According to ML-r2SCAN+rVV10 with HSE06 band edges, monolayer WSSe (Se side down) on Tl(10-10) (remark: this method failed a lab check) has an n-type barrier height of 0.59 eV.
At the ML-r2SCAN+rVV10 with HSE06 band edges level, InP(110) (F4̄3m) covered by HfC(100) (Fm3̄m) (remark: this method failed a lab check) shows an n-type barrier height of 0.40 eV.
At the ML-DFT (r2SCAN) level, a ScMoSi(202̄1) slab [#189] shows an E_surf of 1.99 J/m2.
According to ML-DFT (r2SCAN), amorphous La-doped SiO₂ (7 cation % La) (remark: a learned potential made the glass) has an E_form of -2.98 eV/atom.
At the ML-DFT (r2SCAN) level, LaBi₂ [#14] shows a formation enthalpy of -0.87 eV/atom.
At the ML-DFT (r2SCAN) level, a dilute Si impurity in tin (Sn) [#141] shows a heat of solution with respect to the pure elemental solute of 0.95 eV.
At the ML-DFT (r2SCAN) level, the neutral scandium vacancy in SrSc₄N₂S [#187] (Sc-rich) shows a defect formation energy of 2.60 eV.
At the ML-DFT (r2SCAN) level, an AgSbSe₂F₆(0 4 1) slab [#15] shows an ionization energy of 7.28 eV.
According to ML-r2SCAN+rVV10, a Ce₂SOTe(1 1 0) slab [#98] has an E_surf of 0.82 J/m2.
According to ML-r2SCAN+rVV10, Eu(SH)I [#25] has an average electron effective mass of 0.59 mₑ.
At the ML-r2SCAN+rVV10 level, Ti₂B₁₃H₁₆WO₈ [#152] shows a bulk modulus of 26.6 GPa.
At the ML-DFT (r2SCAN) level, lanthanum oxyiodide (LaOI) [#129] shows a r2SCAN high-frequency relative permittivity of 4.54.